Properties predicted by machine learning for known or invented materials (not calculations).

ML-DFT-r2SCAN run on Fe3Pt on α-Ga2O3(0001) finished: interface energy = 2.14 J/m²
ML-DFT-r2SCAN run on Y2Ir4Ge3Al [No. 156] finished: energy of formation = -0.86 eV/atom
ML-DFT-r2SCAN run on Ni3Be5(111) surface [No. 229] finished: surface energy = 2.44 J/m2
ML-DFT-r2SCAN run on LaSiPN4(001) surface [No. 82] finished: ionization energy = 5.14 eV
ML-r²SCAN+U run on YNi2SeO7 [No. 169] finished: mean linear thermal expansion at 300 K = 6.4 ppm/K
ML-DFT-r2SCAN run on Ba2Sr2Rh3Al3O12S [No. 195] finished: bulk modulus = 105 GPa
ML-DFT-r2SCAN run on Ta [P63/mmc], dilute Cu solute finished: heat of solution from its element = 0.57 eV
ML-DFT-r2SCAN run on ZrWC2 [No. 166], neutral V_W, W-rich conditions finished: defect formation energy = 2.24 eV